LaCoS₃ (space group Ama2, No. 40)
functional: ML-r2SCAN+rVV10
mh*: 1.2 m₀